These calculated values have been blurred a little, so none is exact.

System: diffusion of platinum-site ruthenium via platinum vacancies in fcc platinum (remark: The final single points moved r2SCAN's barrier by -0.27 eV, so it depends on the k-points, or on which electronic state a run finds); functional: approximate r2SCAN; E_bind of the vacancy-impurity complex (attractive if > 0): about 0.12 eV.
For diffusion of gold-site rhenium via gold vacancies in fcc gold, the approximate r2SCAN E_bind of the vacancy-impurity complex (attractive if > 0) is 0.10 eV.
Approximate r2SCAN puts the E_bind of the vacancy-impurity complex (attractive if > 0) for Ga migration by the vacancy mechanism in Au (Fm-3m, fcc, on Au's site, paired with a vacancy of Au) at 0.2 eV.
The approximate r2SCAN value of the E_bind of the vacancy-impurity complex (attractive if > 0) for diffusion of titanium-site indium via titanium vacancies in hcp titanium is 0.15 eV.
Applied to diffusion of rhodium-site germanium via rhodium vacancies in fcc rhodium, approximate r2SCAN gives the E_bind of the vacancy-impurity complex (attractive if > 0) as 0.22 eV.
For diffusion of gold-site tin via gold vacancies in fcc gold, the E_bind of the vacancy-impurity complex (attractive if > 0) expected from approximate r2SCAN is about 0.3 eV.
For diffusion of molybdenum-site zirconium via molybdenum vacancies in bcc molybdenum, the approximate r2SCAN E_bind of the vacancy-impurity complex (attractive if > 0) is 0.16 eV.
Approximate r2SCAN | Pd migration by the vacancy mechanism in Ru (P63/mmc, hcp, on Ru's site, paired with a vacancy of Ru) | E_bind of the vacancy-impurity complex (attractive if > 0) | 0.19 eV
The approximate r2SCAN data give the E_bind of the vacancy-impurity complex (attractive if > 0) for diffusion of titanium-site silicon via titanium vacancies in hcp titanium as about 0.11 eV.
According to approximate r2SCAN, the E_bind of the vacancy-impurity complex (attractive if > 0) for diffusion of platinum-site silicon via platinum vacancies in fcc platinum (remark: The final single points moved r2SCAN's barrier by -0.10 eV, so it depends on the k-points, or on which electronic state a run finds) equals 0.26 eV.
The approximate r2SCAN data give the E_bind of the vacancy-impurity complex (attractive if > 0) for diffusion of titanium-site platinum via titanium vacancies in hcp titanium as 0.1 eV.
Method: approximate r2SCAN; property: E_bind of the vacancy-impurity complex (attractive if > 0); structure: vanadium migration by the vacancy mechanism in Cu (Fm-3m, fcc, on Cu's site, paired with a vacancy of Cu); value: about 0.00 eV.
The predicted E_bind of the vacancy-impurity complex (attractive if > 0) for diffusion of iridium-site titanium via iridium vacancies in fcc iridium, using approximate r2SCAN, is about -0.2 eV.
The approximate r2SCAN number for the E_bind of the vacancy-impurity complex (attractive if > 0) of Mn migration by the vacancy mechanism in Ir (Fm-3m, fcc, on Ir's site, paired with a vacancy of Ir) is about -0.08 eV.
Applied to diffusion of gold-site molybdenum via gold vacancies in fcc gold, approximate r2SCAN gives the E_bind of the vacancy-impurity complex (attractive if > 0) as about 0.0 eV.
